Estimates, from a fitted model

Table. ML-estimated elastic stiffness constant C12 [GPa].
Zr9Sc3IrN14 = 132
LiNaTeO4 = 44.0
ZnFe2S4 = 62
GaF = 27.0
Zr2Dy2Si2O11 = 94
Zr2Sr3O7 = 69
GdKTl2Cl6 (Fm-3m, no. 225) = 13.3
SmGa8As2P7 = 48.0
Fe23Au6 = 113
K0.9Ba0.1 = 3.17
NaRbSO4 (P6_3, no. 173) = 26.3
Co2Na6O5 = 36.0
Ta0.07W0.93 (Im-3m, no. 229) = 198
CaCo(CO3)2 = 84
Zr5Si1.46Fe1.54 = 85
Tl2Mn2NaAsF12 = 29.6
ZnCuO2 = 105
Ge2Ru = 90
TaCdMn = 60
MoSiTi = 145
Zr5Os24 = 234
YLi (P-6m2, no. 187) = 25.6
CS = 3.36
V0.9Ni0.1O (Fm-3m, no. 225) = 112
cesium magnesium fluoride = 26.9
Fe0.9Mg0.1CO3 = 111
CeHf3Zn2 = 57
W3Ge = 161
sulfur tetrachloride = 3.80
Os0.25Ru0.75Se1.96 = 63
Ni6Mn6Y = 81
DyNi2B2Ga = 107